crystal & symmetry & theory & result \\
\hline
Co₂Ge₂LuZr₂ & Fmmm & ML-r2SCAN & Drude plasma energy ħΩ_p 2.2 eV \\
ScMgTl & R3m & ML-r2SCAN & Drude plasma energy ħΩ_p 2.0 eV \\
Ge₅Mn₂Pt₅ & C2/m & ML-r2SCAN & Drude plasma energy ħΩ_p 3.4 eV \\
Au₂In₂La & I4/mmm & ML-r2SCAN & Drude plasma energy ħΩ_p 5.4 eV \\
Hf₂IrRh₅ & Pbam & ML-r2SCAN & Drude plasma energy ħΩ_p 5.3 eV \\
GeLaRu & Pnma & ML-r2SCAN & Drude plasma energy ħΩ_p 2.8 eV \\
GaMnV & I4mm & ML-r2SCAN & Drude plasma energy ħΩ_p 3.4 eV \\
Au₂CeGe₂ & I4/mmm & ML-r2SCAN & Drude plasma energy ħΩ_p 3.8 eV \\
Co₂Dy₂Fe & Immm & ML-r2SCAN & Drude plasma energy ħΩ_p 2.7 eV \\
ScMn4Ni10 & P4/mmm & ML-r²SCAN, from the Fermi surface & ⟨ωp⟩ 3.9 eV \\
GaHf₃Pd₁₂ & Pm & ML-r2SCAN & Drude plasma energy ħΩ_p 2.8 eV \\
C₉Cr₄Nb₄Zn₃Zr₄ & P321 & ML-r2SCAN & Drude plasma energy ħΩ_p 1.8 eV \\
Ga₂La₅Sn & I4/mcm & ML-r2SCAN & Drude plasma energy ħΩ_p 1.8 eV \\
Ga₂La₆O₄SbTe₃ & Pmm2 & ML-r²SCAN+rVV10 & Drude plasma energy ħΩ_p 2.1 eV \\
GeIr₆Ni₄SrY & F4̄3m & ML-r2SCAN & Drude plasma energy ħΩ_p 2.5 eV \\
Al₂Ta & Cmcm & ML-r2SCAN & Drude plasma energy ħΩ_p 4.2 eV \\